Approximate values from a learned model for possibly hypothetical materials.

HfMnC [P-62m], (30-32) surface / ML-r2SCAN meta-GGA / NH3 adsorption energy (r2SCAN) -1.40 eV
monoclinic thorium iron silicide Th2Fe2Si (111) surface [C2/c, monoclinic] / an ML model of the study of adsorption in HSE06 (starting from r2SCAN's structures) / DFT-HSE06 adsorption energy of atomic oxygen -2.63 eV
tetragonal Pd2SiSe4 (310) surface [I4/m, tetragonal] / ML-RPBE / RPBE adsorption energy of OH 0.31 eV
tetragonal vanadium tantalum copper telluride V8Ta24CuTe7 (001) surface [P4mm, tetragonal] / ML-r2SCAN meta-GGA / OH adsorption energy (r2SCAN) 0.45 eV
hexagonal aluminum yttrium indium oxide AlY2In3O9 (11-20) surface [P63, hexagonal] / an ML model of the study of adsorption in HSE06 (starting from r2SCAN's structures) / DFT-HSE06 adsorption energy of atomic hydrogen -0.31 eV
hexagonal Li4Ba intermetallic [P63/mmc, hexagonal], (0001)-oriented surface / ML-r2SCAN meta-GGA / E_ads(O) from r2SCAN -2.95 eV
hexagonal LaYCu6Ir4 intermetallic [P6/mmm, hexagonal], (10-10)-oriented surface / ML-RPBE / RPBE adsorption energy of CO -1.91 eV
cubic PdZn intermetallic [Pm-3m, cubic], (211)-oriented surface / an ML model of the study of adsorption in HSE06 (starting from r2SCAN+rVV10's structures) / CO adsorption energy (HSE06) -0.92 eV
monoclinic gadolinium zirconium oxide GdZrO4 (010) surface [C2/c, monoclinic] / ML-RPBE / RPBE adsorption energy of OH 1.68 eV
rhombohedral NaCa3Bi3 intermetallic [R3c, rhombohedral], (10-14)-oriented surface / ML-r2SCAN meta-GGA / E_ads(H) from r2SCAN 0.01 eV
pyrochlore praseodymium stannate (110) surface / ML-RPBE / E_ads(H) from RPBE -1.32 eV
orthorhombic palladium nickel antimonide Pd8NiSb2 (001) surface [Immm, orthorhombic] / an ML model of the study of adsorption in HSE06+D4 (starting from r2SCAN+rVV10's structures) / energy of adsorption of CO from the D4-corrected HSE06 hybrid functional -1.79 eV